amorphous Si oxynitride with 36% N | ML-r2SCAN+rVV10 (remark: a learned potential made the glass) | Young modulus: 131 GPa
monoclinic Co2CuGa4NbSr4 (P2/m, monoclinic) | ML-r2SCAN+rVV10 | bulk modulus K: 44.3 GPa
tetragonal Ca8Pt (I4/mmm, tetragonal), (301) surface | ML-DFT-r2SCAN | surface energy per unit area: 0.49 J m⁻²
orthorhombic AlAs2Y (Pmc2_1, orthorhombic), O_{As} | ML-r2SCAN with HSE06 band edges (remark: further charges may be stable) | transition level ε(+/0) measured from the VBM: 0.87 eV
Ge0.31As0.36Te0.29S0.04 glass | ML-DFT-r2SCAN (remark: a learned potential made the glass) | static relative permittivity εr: 20.9
tetragonal Ga3LaRbS9Sb2 (I4mm, tetragonal) | ML-DFT-r2SCAN | conduction-band effective mass: 1.73 mₑ
double perovskite DyNbO6Sr2, Cl_{O} | ML-DFT-HSE06 (remark: further charges may be stable; 4f levels left out) | transition level ε(+/0) measured from the VBM: 4.33 eV
Zn2SiO4 (Pbca), Au on Si's site | an ML model of the study of a defect (r2SCAN, against HSE06's band edges) (remark: further charges may be stable) | defect formation energy at mid-gap under the most favorable growth conditions: 5.37 eV
orthorhombic MgS2Sn (Pnma, orthorhombic), (012) surface, from the bulk band edges | ML-DFT-r2SCAN | valence band maximum below the vacuum level: 5.38 eV
bilayer NaTaCl6 | ML-r2SCAN+rVV10 (remark: this method failed a lab check) | reversible work of separation per unit interface area: 0.217 J m⁻²
Na8Al4Ta3NbO20 (P21/m) | ML-DFT-r2SCAN (remark: without LO-TO splitting) | highest phonon wavenumber at q = 0 (without LO–TO splitting): 921 1/cm
orthorhombic In3Mg5SrTl (Imm2, orthorhombic) | ML-DFT-r2SCAN | plasma energy: 3.92 eV
rhombohedral La4Po5S6Te4Y6 (R-3m, rhombohedral) | ML-r2SCAN+rVV10 | shear modulus: 20.4 GPa
monoclinic Bi3S3Se (P2_1/m, monoclinic), V_{Bi}×, Bi-rich limit | ML-r2SCAN+rVV10 | E_f: -0.72 eV
glassy Fe0.53Cr0.34Si0.05B0.08 | ML-DFT-r2SCAN (remark: a learned potential made the glass) | density: 6.96 g/cm³
Pt (100)/BiOCl monolayer | ML-r2SCAN+rVV10 with HSE06 band edges (remark: this method failed a lab check) | n-type barrier height: 0.16 eV
VNi6Ge (P4/mmm) | ML-DFT-r2SCAN | shear modulus: 101 GPa
monoclinic Fe2O7Si2 (C2/m, monoclinic), O_{i} | ML-r2SCAN with HSE06 band edges (remark: further charges may be stable) | transition level ε(0/-) measured from the VBM: 2.40 eV
monoclinic HfO6Pt2 (P2/m, monoclinic), (101) surface | ML-DFT-r2SCAN | valence band maximum below the vacuum level: 6.47 eV
K2Ti4O9 (C2/m) | ML-DFT-HSE06 | electronic contribution to the dielectric constant: 3.77
triclinic BaLa6O15Ra2Zn3 (P-1, triclinic) | ML-DFT-r2SCAN | conduction-band effective mass: 1.46 mₑ
Ti3NiMnIn3 (P4/mmm) | ML-DFT-r2SCAN | bulk modulus K: 100 GPa
Ge (100) contacted by ScIr | ML-DFT-r2SCAN | interface energy per unit area: 0.69 J m⁻²
Y6GaSb2 (P-62m) | ML-r2SCAN+rVV10 | bulk modulus K: 65 GPa
tetragonal Ga3PrSn (P4/nmm, tetragonal) | ML-DFT-r2SCAN | plasma energy: 5.00 eV
rhombohedral LiSb2Zr (R-3m, rhombohedral) | ML-DFT-HSE06 | heat of formation: -0.62 eV/atom
monoclinic AsSe4Y (C2/m, monoclinic), at T = 300 K | ML-r2SCAN+rVV10 | lattice thermal conductivity κl in the absence of isotopic disorder: 1.71 W/m-K
monoclinic BeCdSSe (Cc, monoclinic), (010) surface | ML-DFT-r2SCAN | surface energy per unit area: 0.44 J m⁻²
Y2Mn3NiN6O16 (P63/mmc), (10-13) surface | ML-r2SCAN+U+rVV10 | valence band maximum below the vacuum level: 5.51 eV
tetragonal Ca3GdIn4 (P4/mmm, tetragonal) | ML-DFT-r2SCAN | estimated band gap: 0.00 eV
monoclinic Cu3KTe2 (C2/m, monoclinic), H_{i} | ML-r2SCAN with HSE06 band edges (remark: further charges may be stable) | transition level ε(+/0) measured from the VBM: 0.13 eV
CuBS2 (101) [I-42d] with a Li2ZrF6 (10-10) [P-31m] overlayer | ML-r2SCAN+rVV10 with HSE06 band edges | band offset VBM(Li2ZrF6) − VBM(CuBS2): -5.61 eV